Please note that all values here are machine-learned estimates of the indicated method's results, not actual calculations or measurements. Some random noise has been added.

Estimated defect binding energy (pair and separate parts all uncharged, positive means bound) for an interstitial Ta atom next to interstitial Au in Ge (Fd-3m) (estimated HSE06): 1.2 eV.
The short answer is that the estimated HSE06 binding energy (cost of moving the two defects far apart, all species neutral) for the nearest-neighbour configuration of interstitial Ru and Se occupying one Ge site in germanium is 1.2 eV.
Note that the estimated HSE06 defect-defect binding energy for a complex of the Li_Ge substitutional defect and a single O atom replacing Ge at nearest-neighbour separation in SiGe, ordered as zinc blende (the real alloy is random) (remark: all defects neutral) is 2.49 eV.
Density functional theory with estimated r2SCAN puts the interfacial work of separation for the Au(001)-on-Hf-ended SrHfO3(101) (orthorhombic perovskite structure) interface carrying H at 7.5 atoms per nm² (remark: not checked against measurements) at 0.43 J/m2.
The estimated r2SCAN functional places the best-site segregation energy (interface minus semiconductor interior) for one Ge atom in place of a host Si atom in the interfacial region of Au/Si(110) (remark: an idealized interface) at about 0.1 eV.
The predicted total binding energy (neutral cluster relative to all its separate neutral parts, positive if bound) for a monovacancy with three S and one As substituted in its first shell in Si (Fd-3m), using estimated HSE06, is 10.1 eV.
Turning to the W interstitial at the interface of YSi on Ge(110) (remark: an idealized interface), the estimated r2SCAN segregation energy (best interface site versus semiconductor bulk, negative values favour pile-up) amounts to -3.6 eV.
